Values estimated by a neural network (not calculations).

ML-r²SCAN gives neutral V_{Hf} in CuHf7Ni3P5 in P42/n (Hf-rich) a formation energy of 2.84 eV. ML-r2SCAN+rVV10 predicts that neutral V_{O} in Bi2Ge6O3Te9 in P-1 (O-rich) has a formation energy of 3.32 eV. ML-r²SCAN predicts that a neutral Se vacancy in Rb2Sr(SeO4)2 in R-3m (Se-rich) has a formation energy of 6.64 eV. ML-r²SCAN predicts that neutral V_{Mo} in Mo3Se4 in P-1 (Mo-rich) has a formation energy of 1.06 eV. ML-r²SCAN gives a neutral In vacancy in SrPt2InSn in P21/m (In-rich) a formation energy of 1.76 eV. ML-r²SCAN predicts that neutral V_{S} in Ag2S6Se3Te4Y8 in Fddd (S-rich) has a formation energy of 4.19 eV. ML-r²SCAN predicts that neutral V_{In} in Cs2F6InK in Fm-3m (In-rich) has a formation energy of 12.70 eV. ML-r²SCAN predicts that neutral V_{La} in B4Cu4La in P42/n (La-rich) has a formation energy of 4.06 eV. ML-r²SCAN predicts that neutral V_{Sn} in Ag2BaO4Sn in I222 (Sn-rich) has a formation energy of 6.35 eV. ML-r²SCAN gives neutral V_{Cu} in Cu2SSe2Zr in C2/m (Cu-rich) a formation energy of 0.23 eV. ML-r²SCAN predicts that neutral V_{Al} in AlB2Mg2Rh5 in P4/mbm (Al-rich) has a formation energy of 3.81 eV. ML-r²SCAN gives neutral V_{C} in C2Mo3 in C2/m (C-rich) a formation energy of 0.11 eV. ML-r2SCAN+U gives neutral Vac_{Ga} in GaO6V2 in P42/mnm (Ga-rich) a formation energy of 5.13 eV. ML-r²SCAN predicts that a neutral Al vacancy in Sc3Al13B2 in P6/mmm (Al-rich) has a formation energy of 0.40 eV. ML-r2SCAN+U gives neutral V_{B} in B3KO7Se in P21/c (B-rich) a formation energy of 8.27 eV. ML-r²SCAN predicts that neutral V_{Pd} in palladium(II) selenide in P63/mmc (Pd-rich) has a formation energy of 0.65 eV.